At the ML-DFT (r2SCAN) level, the (001) surface plane of monoclinic Pt3S2 (platinum sulfide) (P21/m, monoclinic) shows an adsorption energy of H by r2SCAN of -0.26 eV.
According to ML-RPBE, cubic intermetallic AlMg2(100) surface (Pa-3, cubic) has an adsorption energy of H by RPBE of -0.08 eV.